ML estimates for materials that may not exist (not calculations):

ML-r2SCAN+rVV10 run on monolayer Bi2Se3 on TiC(100) finished: work of adhesion W_adh for rigid separation = 0.4 J/m2
ML-r2SCAN+rVV10 run on Cs6Ba6Ga5Ag3As12 (space group P21) finished: conduction-band effective mass = 0.4 m_e
ML-r2SCAN+rVV10 run on a-In0.5Al0.42Zn0.08Ox (remark: a learned potential made the glass) finished: modulus of elasticity = 118 GPa
ML-r2SCAN+rVV10 with HSE06 band edges run on GeSe (100)/LiB3O5 (100) heterointerface finished: VBO (film relative to the substrate) = 4.7 eV
ML-r2SCAN+D3 run on a-As0.47Se0.23Si0.16Ga0.07Te0.07 (remark: a learned potential made the glass) finished: ΔE_form = -0.1 eV atom⁻¹
ML-HSE06 on a learned potential's paths run on Ca2 O4 Sn1 (space group Cmce), Ca vacancy hopping, ion charge: 2, path: the easiest finished: migration barrier = 0.9 eV
ML-r²SCAN run on L21 Co2TaSn, (210) surface plane finished: WF = 4.2 eV
ML-HSE run on BaSnI4 (space group C2/m) finished: estimated bandgap energy = 2.9 eV
ML-DD-RSH-CAM run on Na1 Si1 (space group C2/c), Ga_Si center (remark: further charges may be stable) finished: acceptor level (0/-1) above Ev = 0.8 eV
ML-r2SCAN+rVV10 run on At1 Ca1 Cl11 K8 Pb1 (space group P2) (remark: without LO-TO splitting) finished: highest phonon wavenumber at q = 0 (without LO–TO splitting) = 223 1/cm
ML-HSE run on Ni1 O8 Rb1 S2 (space group P-3) finished: estimated bandgap energy = 1.2 eV
ML-r²SCAN run on Cu3 Mg1 (space group Pm-3m), interchange of one Cu atom and one Mg atom, charge: 0 finished: formation energy of a close antisite pair = 0.4 eV